Cu5AgAu4 (space group P4/mmm) by ML-r²SCAN => largest principal plasma frequency 8.3 eV
LaRhPtAl2 (space group P-31m) by ML-r²SCAN => largest principal plasma frequency 4.7 eV
SrPdCuBiAs (space group P4/nmm) by ML-r²SCAN => largest principal plasma frequency 4.7 eV
W3ReB3 (space group P3) by ML-r²SCAN => largest principal plasma frequency 4.1 eV
Ti3Mo2Au (space group P4/mmm) by ML-r²SCAN => largest principal plasma frequency 5.1 eV
HfAu8Mg2 (space group C2/m) by ML-r²SCAN => largest principal plasma frequency 4.8 eV
Ba15Sr2NdAl4In8 (space group P1) by ML-r²SCAN => largest principal plasma frequency 1.1 eV
Ta3Sc4Ru (space group P4/mmm) by ML-r²SCAN => largest principal plasma frequency 4.5 eV